Estimates for ideal, clean interfaces

HfRu(111) [Pm-3m] on a Ta2C(0001) [P-3m1] substrate; ML-r2SCAN+rVV10; work of separation W_sep: 5 J m⁻²
P63/mmc Ti2AlN(0001) on Pm-3m PrCd(110); ML-r2SCAN+rVV10; work of separation W_sep: 2.8 J m⁻²